{"formula": "Mn3VZr2", "sg": "P-1", "xc": "ML-r2SCAN", "ε″ (interband, 2 eV)": 23.7}